We used a machine-learned model to estimate what the named method would give for every value below; these are not calculations or measurements. Some random noise has been added.

The value we adopt for the ML-estimated r2SCAN minimum segregation energy (interface minus semiconductor interior, at the most favourable site) of an extra Co atom between lattice sites at the Fe3Si/Si(111) interface (remark: an idealized interface) is about -3.1 eV.
Result for the C_Si substitutional defect placed at the LaCu2-on-Si(001) interface (remark: an idealized interface), ML-estimated r2SCAN level, interface segregation energy: -1.2 eV.
Within ML-estimated r2SCAN, the best-site segregation energy for Te on a host lattice site at the plane of contact between alpha-FeSi2 and Si(001) (remark: an idealized interface) comes to -1.70 eV.
The predicted energy of segregation (dopant at the optimal interface site minus dopant in the semiconductor) for a substitutional Zn atom in the interfacial region of Ni3Ge/Si(001) (remark: an idealized interface), using ML-estimated r2SCAN, is about -2.0 eV.
ML-estimated r2SCAN predicts the interface segregation energy for Bi on the Ge sublattice at the interface of Ge(001) with an overlayer of YSn3 (relaxed from COD 4343790) (remark: an idealized interface) to be -1.3 eV.
In the case of a single S atom replacing Si at the SiGe(001) face beneath a layer of Zr5Ge3 (remark: an idealized interface), the interfacial segregation energy (energy at the preferred interface site, taking the semiconductor interior as zero) from ML-estimated r2SCAN is -3.6 eV.
